Surrogate-model predictions for materials that may not exist (not simulated directly).

We ran ML-r²SCAN on the (001) surface plane of Zn2Ge2AsP3 (space group C2, #5) and found that its VBM depth below vacuum is 5.0 eV.